InLi2Nb2Rh2Tl (P-4m2) by ML-r2SCAN+rVV10 → estimated band gap 0.77 eV